Machine-learning estimates, not calculations

Calculations on the complex formed by carbon at the oxygen position and carbon at the oxygen position in zincite (zinc(II) oxide) with surrogate hybrid DFT (HSE06) (remark: shallow levels aren't counted) yield a transition level below conduction band (0/-1) of 0.07 eV.

Calculations on the complex formed by beryllium in an interstitial position and nickel in an interstitial position in hafnia (HfO2) (space group Pca2_1, #29) with ML-hybrid DFT (HSE06) (remark: shallow levels aren't counted) yield a transition level below conduction band (+3/+2) of 3.39 eV.

Calculations on Ca on Zr's site next to Na on Zr's site in monoclinic ZrO2 (space group P21/c) with ML-predicted hybrid DFT (HSE06) (remark: shallow levels aren't counted) yield a transition level below conduction band (-3/-5) of 2.86 eV.

Calculations on the complex formed by nitrogen at the oxygen position and zirconium at the cerium position in ceria (cerium dioxide) with ML-estimated hybrid DFT (HSE06) (remark: shallow levels aren't counted) yield a transition level below conduction band (+5/+4) of 2.29 eV.

With estimated hybrid DFT (HSE06), we obtain for the complex formed by boron at the gallium position and carbon in an interstitial position in wurtzite gallium(III) nitride (remark: shallow levels aren't counted) a transition level below conduction band (+2/+1) of 1.7 eV.

Calculations on the complex formed by arsenic at the oxygen position and strontium at the lanthanum position in hexagonal lanthana (space group P-3m1, #164) with surrogate hybrid DFT (HSE06) (remark: shallow levels aren't counted) yield a transition level below conduction band (+2/0) of 2.99 eV.

Calculations on the complex formed by carbon at the sulfur position and cadmium at the tungsten position in 2H-tungsten disulphide with ML-hybrid DFT (HSE06) (remark: shallow levels aren't counted) yield a transition level below conduction band (0/-1) of 0.91 eV.

Calculations on the complex formed by silver at the silicon position and sulfur at the carbon position in 4H-silicon carbide with ML-predicted hybrid DFT (HSE06) (remark: shallow levels aren't counted) yield a transition level below conduction band (0/-1) of 1.47 eV.